Values estimated by a neural network for materials that may not exist (not calculations):

We ran ML-DFT (r2SCAN) on VNiGe2 in P4/nmm and found that its Im ε_inter at ħω = 1.25 eV is 34.6.